Estimates for ideal, clean interfaces

ML-estimated r2SCAN+rVV10 gives I4/mcm Nb5Ge3(110) on Pm-3n Mo3Ga(100) a work of separation of 4.67 J/m². ML-estimated r2SCAN+rVV10 predicts that WSi2 (101)/PrHg (111) has a work of separation of 2.49 J/m².